Calculated results with some random noise added

m-HfO2, Nb in place of one Hf atom beside a La_Hf substitution by approximate HSE06 -> complex binding energy, La_Hf(-1) + Nb_Hf(-1) → La_Hf–Nb_Hf(-2) -0.09 eV